Rough figures, taken from calculations and perturbed at random.

The approximate r2SCAN result for the pair binding energy for (Ca_{Ga}–Fe_{Ga})^0 formed from Ca_{Ga}^0 + Fe_{Ga}^0 (isolated defects minus complex) of Ga-site Ca next to Ga-site Fe in wurtzite GaN is 0.48 eV.
Approximate HSE06 predicts the pair binding energy for E_F at the CBM (isolated defects minus complex) for Ge on Si's site next to O on C's site in 4H-SiC (P63mc) to be about 0.27 eV.
The value we adopt for the approximate r2SCAN pair binding energy for (Cl_{O}–Zr_{Ga})^+2 formed from Cl_{O}^+1 + Zr_{Ga}^+1 (isolated defects minus complex) of O-site Cl next to Ga-site Zr in monoclinic Ga2O3 is about -1.1 eV.
For the pair binding energy for (As_{Ge}–Ga_{Ge})^0 formed from As_{Ge}^+1 + Ga_{Ge}^-1 (isolated defects minus complex) for As on Ge's site next to Ga on Ge's site in diamond-cubic Ge (Fd-3m), the approximate r2SCAN value is about 0.56 eV.
The approximate HSE06 result for the pair binding energy for E_F at midgap (isolated defects minus complex) of Ti-site Al next to Sr-site La in tetragonal TiSrO3 (I4/mcm) (remark: sensitive to the host's soft mode; the perfect host can distort, which the reference lacks) is -0.23 eV.
The table lists the approximate HSE06 pair binding energy for E_F at the VBM (isolated defects minus complex) for In-site Mg next to interstitial H in zinc-blende InP as about 0.5 eV.
Next is F on O's site next to a vacancy of Al in α-Al2O3 (R-3c) (remark: the host may rearrange around F_O–v_Al(+1); v_Al can rearrange into a lower defect), where approximate PBE0 puts the pair binding energy for (F_{O}–V_{Al})^+1 formed from F_{O}^+1 + V_{Al}^0 (isolated defects minus complex) at 1.19 eV.
Q: What is the approximate PBE0 pair binding energy for (Hf_{Al}–O_{N})^0 formed from Hf_{Al}^0 + O_{N}^0 (isolated defects minus complex) for Hf on Al's site next to O on N's site in wurtzite AlN (P63mc)? A: about 1.23 eV.
In this work, the pair binding energy for E_F at the CBM (isolated defects minus complex) for Al-site Hf next to Al-site Hf in rhombohedral perovskite AlLaO3 (remark: the host may rearrange around Hf_Al–Hf_Al(0)) at the approximate HSE06 level is about 0.36 eV.
Going by approximate HSE06, the pair binding energy for E_F at the CBM (isolated defects minus complex) for S on P's site next to Te on P's site in zinc-blende GaP (F-43m) (remark: the host may rearrange around S_P–Te_P(0)) should be about 0.51 eV.
For a vacancy of Mg next to interstitial H in MgO (Fm-3m), approximate HSE06 gives the pair binding energy for (V_{Mg}–H_{i})^-1 formed from V_{Mg}^-2 + H_{i}^+1 (isolated defects minus complex) as 2.3 eV.
